Approximate values: calculated results with some random noise added.

As for a missing O atom adjacent to Sc substituting for Hf in monoclinic hafnium oxide, the lowest energy found at a separation of 3.92 Å relative to the nearest-neighbor pair (charge state +1) with approximate r²SCAN comes out at 0.5 eV.
Going by approximate r²SCAN, the lowest energy found at a separation of 3.56 Å relative to the nearest-neighbor pair (charge state -1) for substitutional Mg adjacent to substitutional As in diamond (carbon) should be 0.7 eV.
Approximate r²SCAN | S substituting for C adjacent to O substituting for C in 4H-silicon carbide (remark: O_C–S_C(+4) may not be converged) | lowest energy found at a separation of 4.36 Å relative to the nearest-neighbor pair (charge state +4) | -0.4 eV
If you need the lowest energy found at a separation of 4.81 Å relative to the nearest-neighbor pair (charge state -1) for C on O's site next to F on O's site in monoclinic HfO2 (P21/c), approximate r²SCAN gives 0.46 eV.
As for Ge on Al's site next to Ti on Al's site in α-Al2O3 (R-3c), the lowest energy found at a separation of 3.85 Å relative to the nearest-neighbor pair (charge state +2) with approximate r²SCAN comes out at about -0.10 eV.
Approximate r²SCAN predicts the lowest energy found at a separation of 4.6 Å relative to the nearest-neighbor pair (charge state -1) for Nb substituting for Hf adjacent to C substituting for O in monoclinic hafnium oxide (P2₁/c) to be about 1.24 eV.
This section concerns P substituting for Te adjacent to Al substituting for Zn in zinc-blende ZnTe, whose lowest energy found at a separation of 5.07 Å relative to the nearest-neighbor pair (charge state 0) in approximate r²SCAN is 0.17 eV.
The table lists the approximate r²SCAN lowest energy found at a separation of 3.21 Å relative to the nearest-neighbor pair (charge state -2) for C substituting for N adjacent to Al substituting for Si in sinoite (disilicon dinitride oxide) as -0.94 eV.
The entry for a missing O atom adjacent to F substituting for O in tetragonal strontium titanate (remark: sensitive to the host's soft mode; the perfect host can distort, which the reference lacks) records the approximate r²SCAN lowest energy found at a separation of 3.92 Å relative to the nearest-neighbor pair (charge state +3) as -0.12 eV.
As for Sr substituting for La adjacent to N substituting for O in A-lanthanum oxide, the lowest energy found at a separation of 5.15 Å relative to the nearest-neighbor pair (charge state -2) with approximate r²SCAN comes out at about -0.12 eV.
Applied to a missing Ga atom adjacent to Si substituting for Ga in CuAu-type GaInAs₂ (ordered alloy structure) (remark: Si_Ga–v_Ga(-2) can rearrange into a lower defect; Si_Ga–v_Ga can rearrange into a lower defect), approximate r²SCAN gives the lowest energy found at a separation of 5.92 Å relative to the nearest-neighbor pair (charge state -2) as about 0.4 eV.
For a system consisting of a missing S atom adjacent to Se substituting for S in molybdenite (molybdenum disulfide) (P6₃/mmc), the approximate r²SCAN lowest energy found at a separation of 4.77 Å relative to the nearest-neighbor pair (charge state 0) is about 0.07 eV.
